ML-r2SCAN predicts that SrLa₄NiS₄ [Cmcm, orthorhombic] has a plasma frequency of 2.24 eV. ML-r²SCAN, from the Fermi surface predicts that Sc3Ni2Cu9 [Immm] has a mean plasma frequency of 4.03 eV. ML-r2SCAN gives Sc₆SnSi₂S₃ [C2/m, monoclinic] a plasma frequency of 2.85 eV. ML-r2SCAN gives MgRuPt2Zr2 [P-3m1] a plasma frequency of 4.24 eV.